| formula | functional | remark | result |
|---|---|---|---|
| GaSb/AlSb0.625As0.375 interface (substrate: InAs(001)) | ML-HSE06 + spin-orbit coupling | this method failed a lab check | conduction band offset ΔEc (positive if lower in GaSb) 0.16 eV |
| Ge/GaSb0.0625As0.9375 interface (substrate: In0.125Al0.875As(001)) | ML-HSE06 + spin-orbit coupling | this method failed a lab check | conduction band offset ΔEc (positive if lower in Ge) -0.02 eV |
| GaAs0.0625P0.75Sb0.1875/Zn0.375Cd0.625S on GaAs(110) | ML-HSE06 + spin-orbit coupling | this method failed a lab check | conduction band offset ΔEc (positive if lower in GaAs0.0625P0.75Sb0.1875) -0.59 eV |
| Al0.875In0.125N/GaN interface (substrate: Al0.0625Ga0.9375N(0001)) | ML-HSE06 + spin-orbit coupling | this method failed a lab check | conduction band offset ΔEc (positive if lower in In0.125Al0.875N) -0.64 eV |